AlAs0.75Sb0.25/GaAs0.75Sb0.25 on GaAs0.5625Sb0.4375(001)
functional: ML-HSE06+SOC
remark: this method failed a lab check
conduction band lineup (GaAs$_{0.75}$Sb$_{0.25}$ measured from AlAs$_{0.75}$Sb$_{0.25}$): -0.4 eV

Ga$_{0.125}$In$_{0.875}$As/AlSb$_{0.625}$As$_{0.375}$ interface, (110) orientation, at the in-plane lattice constant of GaSb
functional: ML-HSE06+SOC
remark: this method failed a lab check
conduction band lineup (AlAs$_{0.375}$Sb$_{0.625}$ measured from In$_{0.875}$Ga$_{0.125}$As): 1.3 eV

In$_{0.1875}$Ga$_{0.8125}$As$_{0.75}$P$_{0.25}$/Mg$_{0.375}$Zn$_{0.625}$Se interface, (110) orientation, at the in-plane lattice constant of In$_{0.25}$Al$_{0.75}$P
functional: ML-HSE06+SOC
remark: this method failed a lab check
conduction band lineup (Zn$_{0.625}$Mg$_{0.375}$Se measured from In$_{0.1875}$Ga$_{0.8125}$As$_{0.75}$P$_{0.25}$): 0.1 eV

In$_{0.375}$Ga$_{0.625}$As$_{0.8125}$Sb$_{0.1875}$/Al$_{0.6875}$In$_{0.3125}$As interface, (001) orientation, at the in-plane lattice constant of InP
functional: ML-HSE06+SOC
remark: this method failed a lab check
conduction band lineup (In$_{0.3125}$Al$_{0.6875}$As measured from In$_{0.375}$Ga$_{0.625}$As$_{0.8125}$Sb$_{0.1875}$): 0.7 eV

Al$_{0.125}$In$_{0.875}$P/Ga$_{0.0625}$In$_{0.9375}$As interface, (110) orientation, at the in-plane lattice constant of GaSb
functional: ML-HSE06+SOC
remark: this method failed a lab check
conduction band lineup (In$_{0.9375}$Ga$_{0.0625}$As measured from In$_{0.875}$Al$_{0.125}$P): -0.4 eV

Si$_{0.46875}$Ge$_{0.5}$Sn$_{0.03125}$/Ge$_{0.5}$Si$_{0.5}$ interface, (001) orientation, at the in-plane lattice constant of Si
functional: ML-HSE06+SOC
remark: this method failed a lab check
conduction band lineup (Si$_{0.5}$Ge$_{0.5}$ measured from Si$_{0.46875}$Ge$_{0.5}$Sn$_{0.03125}$): 0.0 eV

In$_{0.375}$Ga$_{0.625}$P$_{0.5}$Sb$_{0.5}$/Zn$_{0.375}$Mg$_{0.625}$Se$_{0.875}$Te$_{0.125}$ interface, (001) orientation, at the in-plane lattice constant of Zn$_{0.375}$Cd$_{0.625}$Se
functional: ML-HSE06+SOC
remark: this method failed a lab check
conduction band lineup (Zn$_{0.375}$Mg$_{0.625}$Se$_{0.875}$Te$_{0.125}$ measured from In$_{0.375}$Ga$_{0.625}$P$_{0.5}$Sb$_{0.5}$): 0.3 eV

Al0.375Ga0.625As0.9375P0.0625/GaAs on GaAs0.5625Sb0.4375(001)
functional: ML-HSE06+SOC
remark: this method failed a lab check
conduction band lineup (GaAs measured from Al$_{0.375}$Ga$_{0.625}$As$_{0.9375}$P$_{0.0625}$): -0.4 eV

AlP$_{0.9375}$As$_{0.0625}$/Ga$_{0.8125}$Al$_{0.1875}$As interface, (110) orientation, at the in-plane lattice constant of GaP
functional: ML-HSE06+SOC
remark: this method failed a lab check
conduction band lineup (Al$_{0.1875}$Ga$_{0.8125}$As measured from AlAs$_{0.0625}$P$_{0.9375}$): 0.4 eV

Ga$_{0.875}$Al$_{0.125}$As/Ga$_{0.375}$In$_{0.625}$As interface, (001) orientation, at the in-plane lattice constant of In$_{0.25}$Al$_{0.75}$As
functional: ML-HSE06+SOC
remark: this method failed a lab check
conduction band lineup (In$_{0.625}$Ga$_{0.375}$As measured from Al$_{0.125}$Ga$_{0.875}$As): -0.5 eV

Ga$_{0.25}$Al$_{0.75}$As/GaSb$_{0.5625}$As$_{0.4375}$ interface, (110) orientation, at the in-plane lattice constant of InP
functional: ML-HSE06+SOC
remark: this method failed a lab check
conduction band lineup (GaAs$_{0.4375}$Sb$_{0.5625}$ measured from Al$_{0.75}$Ga$_{0.25}$As): -0.2 eV

In$_{0.25}$Ga$_{0.75}$As$_{0.125}$Sb$_{0.875}$/GaSb interface, (001) orientation, at the in-plane lattice constant of InAs$_{0.375}$Sb$_{0.625}$
functional: ML-HSE06+SOC
remark: this method failed a lab check
conduction band lineup (GaSb measured from In$_{0.25}$Ga$_{0.75}$As$_{0.125}$Sb$_{0.875}$): 0.2 eV

Mg$_{0.625}$Hg$_{0.375}$S/GaAs interface, (001) orientation, at the in-plane lattice constant of AlSb
functional: ML-HSE06+SOC
remark: this method failed a lab check
conduction band lineup (GaAs measured from Hg$_{0.375}$Mg$_{0.625}$S): -0.2 eV

Ge$_{0.90625}$Si$_{0.09375}$/AlAs interface, (001) orientation, at the in-plane lattice constant of GaAs
functional: ML-HSE06+SOC
remark: this method failed a lab check
conduction band lineup (AlAs measured from Si$_{0.09375}$Ge$_{0.90625}$): 0.0 eV

Ga$_{0.375}$In$_{0.625}$P/In$_{0.375}$Al$_{0.25}$Ga$_{0.375}$As$_{0.5625}$P$_{0.4375}$ interface, (001) orientation, at the in-plane lattice constant of GaAs
functional: ML-HSE06+SOC
remark: this method failed a lab check
conduction band lineup (In$_{0.375}$Al$_{0.25}$Ga$_{0.375}$As$_{0.5625}$P$_{0.4375}$ measured from In$_{0.625}$Ga$_{0.375}$P): 0.1 eV

Zn$_{0.75}$Mg$_{0.25}$O/Mg$_{0.375}$Cd$_{0.0625}$Zn$_{0.5625}$O interface, (0001) orientation, at the in-plane lattice constant of In$_{0.3125}$Ga$_{0.6875}$N
functional: ML-HSE06+SOC
remark: this method failed a lab check
conduction band lineup (Mg$_{0.375}$Cd$_{0.0625}$Zn$_{0.5625}$O measured from Mg$_{0.25}$Zn$_{0.75}$O): 0.0 eV